These calculated values have been blurred a little, so none is exact

crystal & space group & system & method & remark & result \\
\hline
corundum (Al2O3) & - & N in place of one O atom beside Ge substituting for Al & approximate HSE06 & some electrons of Ge_Al(-3) may be the host's own & binding energy with the Fermi level at the conduction band's bottom -1.1 eV \\
2H-MoS2 & P63/mmc & empty S lattice site directly beside the S vacancy & approximate HSE06 & v_S–v_S(-3) has its parts in two layers & location of ε(-1/-3) above the valence band edge 1.58 eV \\
β-Ga2O3 & - & hafnium substituting for gallium paired with a vacancy on the gallium site & approximate HSE06 & Hf_Ga–v_Ga can rearrange into a lower defect & 0/-2 level relative to the VBM 2.05 eV \\
wurtzite GaN & - & nearest-neighbor pair of Mg on the Ga site and Be substituting for Ga & approximate HSE06 & - & E(-1/-2) − E_VBM 1.17 eV \\
NiSi2 & Fm-3m & vacancy-mediated P diffusion, fluorite-type, on Si's site, paired with a vacancy of Si & approximate r2SCAN & - & migration energy (in all three dimensions) 1.35 eV \\
silicon & - & 1NN complex of the Na_i defect with one B atom in place of a host Si atom & approximate HSE06 & - & charge-conserving binding energy for B_Si(-1) + Na_i(+1) → B_Si–Na_i(0) 0.38 eV \\
monoclinic ZrO2 & P21/c & Cl atom occupying an O site paired with a V_O vacancy & approximate HSE06 & - & distance of the +1/0 level below the conduction band 0.33 eV \\
In0.5Ga0.5As, with In and Ga in alternate (001) planes (the real alloy is mostly random) & - & substitutional Sn on the In sublattice beside C in place of one As atom & approximate HSE06 & - & binding energy of the neutral pair 0.79 eV \\
Co & - & Ga_Co–V_Co pair, hcp & approximate r2SCAN & - & migration barrier (in all three dimensions) 1.27 eV \\
BN & - & Co(i) carrying total charge 0, hexagonal, unpaired electrons: 1 & approximate HSE06 & - & long-range migration barrier (within the (0 0 1) plane) 0.52 eV \\
rutile TiO2 & - & nearest-neighbour configuration of a single Mg atom replacing Ti and one Ga atom in place of a host Ti atom & approximate HSE06 & sensitive to the host's soft mode & binding energy with the Fermi level at mid-gap -0.29 eV \\
orthorhombic Si2N2O & - & Fe_int^0, unpaired electrons: 2 & approximate HSE06 & - & activation energy for migration (along [0 0 1]) 0.52 eV \\
zinc-blende GaSb & - & Sb vacancy & approximate HSE06 & v_Sb(-1) can rearrange into a lower defect; v_Sb can rearrange into a lower defect & ε(+1/-1) referenced to the valence band edge -0.21 eV \\
4H-SiC & P63mc & beryllium in place of one silicon atom next to nitrogen on the carbon site & approximate HSE06 & - & neutral-state association energy 4.09 eV \\
Y2O3 & - & Ge atom at an interstitial site in the 0 charge state, bixbyite & approximate r2SCAN & - & diffusion barrier (in all three dimensions) 0.69 eV \\
cubic InP & F-43m & Si on In's site next to Zn on In's site & approximate HSE06 & - & complex binding energy, Si_In(+1) + Zn_In(-1) → Si_In–Zn_In(0) 0.24 eV \\
HfO2 & P21/c & N on interstitial sites in charge state -3, monoclinic & approximate r2SCAN & The r2SCAN search in 96 sites also met a path whose top is at only about 1.3 eV & activation energy for migration (within the (1 0 0) plane) 2.14 eV \\
HfZrO4 & Pc & nearest-neighbor pair of tungsten substituting for hafnium and a La_Hf substitution, an ordered alloy & approximate HSE06 & - & binding energy with pair and constituents neutral 3.04 eV \\
cuprite Cu2O & - & substitutional N on the O sublattice next to a vacancy on the O site & approximate HSE06 & at or just beyond a band edge in HSE06 & +1/0 level relative to the VBM 0.06 eV \\
rutile GeO2 & P42/mnm & nearest-neighbor pair of a Si_Ge substitution and Si in place of one Ge atom & approximate HSE06 & - & binding energy in the neutral charge state 0.14 eV \\
zinc-blende GaAs & F-43m & empty Ga lattice site paired with Be substituting for Ga at nearest-neighbour distance & approximate HSE06 & Be_Ga–v_Ga can rearrange into a lower defect & -1/-2 charge-state transition energy above the VBM 0.59 eV \\
wurtzite AlN & P63mc & complex of Ti substituting for Al and Ge at a site normally held by Al at nearest-neighbour separation & approximate HSE06 & - & energy of the +1/-1 transition above the valence band top 4.05 eV \\
cubic Sc2O3 & Ia-3 & N_O substitutional defect with a vacancy on the O sublattice as its nearest neighbour & approximate HSE06 & at or just beyond a band edge in HSE06 & transition level for -1/-2 relative to the VBM 5.35 eV \\
zinc-blende ZnS & - & La on interstitial sites carrying total charge +3 & approximate r2SCAN & - & rate-limiting migration barrier (in all three dimensions) 0.93 eV \\